B2 Se4 Sr1 [Cccm], Seᵢ defect by ML-HSE06 (remark: further charges may be stable) => acceptor level (-1/0) above E_v 2.20 eV
Nb1 Pt4 Zr1 [C2/m] by ML-r2SCAN => plasma energy 4.81 eV